Surrogate-model predictions for possibly hypothetical materials (not calculations).

Crystal; Method; Remark; Work per unit area to separate the interface into two free surfaces [J m⁻²]
rhombohedral CsICl2 (12-32) with a tetragonal Cu2HgGeS4 (001) overlayer, coincidence cell 2; ML-r²SCAN+rVV10; this method failed a lab check; 0.30
orthorhombic SrGd2O4 (001) with a rock-salt KF (100) overlayer; ML-r²SCAN+rVV10; this method failed a lab check; 0.57
cubic Rb2Se (110) with a monoclinic Cu2SnS3 (010) overlayer; ML-r²SCAN+rVV10; this method failed a lab check; 0.70
orthorhombic RuSb2 (110) with an orthorhombic Nb3B4 (101) overlayer, coincidence cell 2; ML-r²SCAN+rVV10; this method failed a lab check; 2.59